Surrogate-model predictions

monoclinic HfO2, complex of a calcium atom occupying a hafnium site and a Ni_i interstitial by estimated HSE06 → energy lowering upon pairing, Ca_Hf(-2) + Ni_i(+2) → Ca_Hf–Ni_i(0) 1.49 eV
diamond cubic Si (space group Fd-3m), Te at a site normally held by Si adjacent to Ag substituting for Si by estimated HSE06 → binding energy (attraction positive) for Ag_Si(0) + Te_Si(+2) → Ag_Si–Te_Si(+2) 0.98 eV
α-quartz SiO2, first-neighbour pair formed by an interstitial C atom and the Zr_Si substitutional defect by ML-estimated HSE06 → binding energy at E_F = the valence band's top 0.71 eV
wurtzite GaN, fluorine atom occupying a nitrogen site next to interstitial cobalt by ML-HSE06 → energy lowering upon pairing, F_N(+2) + Co_i(+2) → F_N–Co_i(+4) -1.82 eV